# Learned estimates of DFT results for real and hypothetical materials (not simulated directly)

ML-r²SCAN+rVV10 run on 1L Bi2Se3/PdBi2 finished: unrelaxed interfacial cleavage energy = 0.40 J/m2
ML-r²SCAN run on Y3AuO6 (C2/m), neutral yttrium-site vacancy (V_{Y}), in the yttrium-rich limit finished: formation energy = 13.05 eV
ML-r²SCAN+rVV10 with HSE06 band edges run on F-43m ZnSe(110) on C2/m BaBiO3(10-1) finished: VBO (film − the substrate) = -0.22 eV
ML-r²SCAN+rVV10 run on YHP2O7·3H2O (Aea2) finished: ΔHf = -1.95 eV atom⁻¹
ML-r²SCAN+rVV10 run on B0.41Al0.35P0.24O1.74 glass (remark: a learned potential made the glass) finished: density = 2.29 g/cm3
ML-r²SCAN+rVV10 run on amorphous Sn83Si11Zn6 oxide (remark: a learned potential made the glass) finished: formation energy per atom (E_form) = -1.84 eV atom⁻¹
ML-r²SCAN run on Pd–3C-SiC(001) interface finished: interface energy = -0.37 J/m2
ML-r²SCAN run on Ga3Al2P3O3 (Pmm2) (remark: without LO-TO splitting) finished: highest optical phonon frequency at Γ = 713 1/cm
ML-r²SCAN run on amorphous SiO2/HfO2 with a mixed-oxide dipole layer (50% Ga, 50% Sn) (remark: a learned potential made the glass; this method failed a lab check; the HfO2 is largely crystalline) finished: threshold voltage shift = 0.045 V
ML-r²SCANh run on AlGeO3 (I41/a) (remark: without LO-TO splitting) finished: highest optical phonon frequency at Γ = 948 1/cm
ML-r²SCAN+rVV10 run on film of tetragonal KAlF4(001) on α-Co2Si(100) (remark: this method failed a lab check) finished: ideal work of separation (W_sep) = 0.52 J/m2
ML-HSE run on Na5Fe3Co2Se4S6 (P-1) finished: predicted band gap = 1.53 eV